Estimates for ideal, clean interfaces

Compound	Functional	Remark	Work of separation [J/m²]
In2Si2O7(010) [C2/m] with a MgO(100) [Fm-3m] overlayer	ML-predicted r2SCAN+rVV10	-	1.3
PrNbO4(22-1) [C2/c] with an AlP(111)A [F-43m] overlayer	ML-predicted r2SCAN+rVV10	-	1.5
YSb(100) [Fm-3m] with a Nb4N5(001) [I4/m] overlayer	ML-predicted r2SCAN+rVV10	-	1.3
Ag2F(10-10) [P-3m1] with a PdHg(101) [P4/mmm] overlayer	ML-predicted r2SCAN+rVV10	-	1.4
Ce(111) on a Ta2Si(101) (CuAl2 structure) substrate	ML-predicted r2SCAN+rVV10	this method has passed no lab check, and failed one on pairs that react	3.2
RbN3(112) [I4/mcm] with a CsGeI3(11-20) [R3m] overlayer	ML-predicted r2SCAN+rVV10	-	0.2
SrO(100) [Fm-3m] with a SrSnO3(101) [Pnma] overlayer	ML-predicted r2SCAN+rVV10	-	1.2
KErTe2(0001) [R-3m] with a ZnS(0001)A [P6_3mc] overlayer	ML-predicted r2SCAN+rVV10	-	0.3
MgPSe3(0001) [R-3] with a Ta2C(0001) [P-3m1] overlayer	ML-predicted r2SCAN+rVV10	this method failed a lab check: work of separation	2.8
RbI(100) [Fm-3m] with a NiSb(0001) [P6_3/mmc] overlayer	ML-predicted r2SCAN+rVV10	this method failed a lab check: work of separation	0.6
TaAs2(10-1) [C2/m] with a TiAl(110) [P4/mmm] overlayer	ML-predicted r2SCAN+rVV10	-	2.2
PtIn2(111) [Fm-3m] with a K(110) [Im-3m] overlayer	ML-predicted r2SCAN+rVV10	-	0.9